Values estimated by a neural network for materials that may not exist (not first-principles results):

Calculations on the (0001) surface of Ti3SiN2 in P63/mmc with ML-PBEsol yield a specific surface energy of 2.58 J/m^2.
With ML-r²SCAN+rVV10 with HSE06 band edges, we obtain for the NiAl (110)/In2O3 (01−12) (corundum structure) interface a Schottky barrier height for electrons of -0.38 eV.
With ML-HSE06, we obtain for the (100) surface plane of SrCeMnCrO6 in #4 (from the bulk band edges) an ionization potential of 5.88 eV.
Calculations on the junction between Mg0.6875Cd0.3125S and Cd0.4375Zn0.5625Se on a (001) ZnSe0.5625Te0.4375 substrate with ML-HSE06 + spin-orbit coupling (remark: this method failed a lab check) yield a band offset CBM(second layer) − CBM(first layer) of -0.55 eV.
Calculations on the (110) surface of Ga3Hg3Te9As7 in P-4 with ML-r²SCAN+rVV10 yield a specific surface energy of 0.42 J/m^2.
Calculations on amorphous 42.2Nb2O5-30.2Bi2O3-15.5SiO2-12.1TiO2 (mol%) with ML-r2SCAN (remark: a learned potential made the glass) yield a static dielectric constant of 24.5.
With ML-r²SCAN+rVV10, we obtain for P4/nmm LaOBr(001) on R-3m GeSb2Te4(0001) (remark: this method failed a lab check) an interface separation energy of 0.21 J/m^2.
With ML-r²SCAN+rVV10, we obtain for a hexagonal Dy (10-10)/rhombohedral Sb2Te2Se (0001) junction (remark: this method failed a lab check) an interface separation energy of 2.14 J/m^2.
With ML-optB86b-vdW, we obtain for Cs2TlZn2F7 in #139 a predicted E_g of 4.15 eV.
With ML-r²SCAN+rVV10, we obtain for an orthorhombic Sb2Se3 (100)/cubic TiN (100) junction, fit 2 (remark: this method failed a lab check) an interface separation energy of 0.65 J/m^2.
With ML-r2SCAN, we obtain for MgZr2Zn12In3 in C2/m a bulk elastic modulus of 85 GPa.
Calculations on amorphous Si0.51Al0.25Y0.24O0.669N0.724 with ML-r2SCAN (remark: a learned potential made the glass) yield a static dielectric constant of 11.2.
With ML-r²SCAN+rVV10, we obtain for ZnAs2 in P41212 a shear modulus μ of 35.2 GPa.
With ML-r2SCAN, we obtain for Zr8C2B3 in #12 an intrinsic resistivity at 300 K of 71 micro-ohm cm.
With ML-r2SCAN, we obtain for TiWB2Fe2Bi2 in #122 a shear modulus μ of 53 GPa.
Calculations on P-3m1 La2O3(0001) on Fdd2 Y3Ge5(011) with ML-r²SCAN+rVV10 (remark: this method failed a lab check) yield an interface separation energy of 1.10 J/m^2.
With ML-r²SCAN+D4, we obtain for Cd2ZnSrSb in #166 a predicted E_g of 0.00 eV.
Calculations on the (10-10) surface of BeTiO3 in R-3 (from the bulk band edges) with ML-HSE06 yield an ionization potential of 8.06 eV.
With ML-r2SCAN, we obtain for a neutral vacant zinc site in YPtZn2Al in #44 (Zn-rich growth conditions) a defect formation enthalpy ΔH_f of 1.24 eV.
With ML-HSE06, we obtain for Zn4TeS3 in #121 a predicted E_g of 2.69 eV.
Calculations on Sr2Pd4Ge5 in #161 with ML-r2SCAN yield a predicted E_g of 0.00 eV.
With ML-r2SCAN, we obtain for Ba2YNbO6 in #12 a bulk elastic modulus of 146 GPa.
With ML-r2SCAN, we obtain for Y4Zr3O12 in P-1 (at 300 K) a phonon thermal conductivity of the isotopically pure crystal of 6.3 W/(m K).
Calculations on a neutral vacant tellurium site in Y2TeB3 in #191 (Te-rich growth conditions) with ML-r2SCAN yield a defect formation enthalpy ΔH_f of 3.21 eV.